ML-r2SCAN+U predicts that Pa4Cd4Si3RuO24 (P-1) has a mean electron effective mass of 15 electron masses.
ML-DFT (r2SCAN) predicts that LiAg3O2 (Ibam) has a mean electron effective mass of 0.8 electron masses.
ML-r2SCAN+rVV10 predicts that In5Ga2Ag5As2Se16 (I-4) has a mean electron effective mass of 0.4 electron masses.
ML-r2SCAN+rVV10, without spin-orbit coupling, over all directions predicts that OsBr2Cl2 (Cmmm) has a mean electron effective mass of 2.4 electron masses.
ML-DFT (r2SCAN) gives YCuSiAs2Se6 (C2/c) a mean electron effective mass of 0.5 electron masses.
ML-DFT (r2SCAN) gives tripotassium hexafluorogallate (P21/c) a mean electron effective mass of 0.6 electron masses.
ML-r2SCAN+rVV10 predicts that C13H9BrOSe (P21) has a mean electron effective mass of 5 electron masses.
ML-r2SCAN+rVV10 predicts that BaZn5P4 (C2/m) has a mean electron effective mass of 0.3 electron masses.
ML-r2SCAN+U gives CaCo(SeO4)2 (R-3) a mean electron effective mass of 0.5 electron masses.
ML-r2SCAN+rVV10 predicts that MgZnO4F8 (P21) has a mean electron effective mass of 11 electron masses.
ML-DFT (r2SCAN) gives NiB2Mo2O9 (C2/m) a mean electron effective mass of 6 electron masses.
ML-DFT (r2SCAN) gives Sr3PbO4 (Fmm2) a mean electron effective mass of 0.4 electron masses.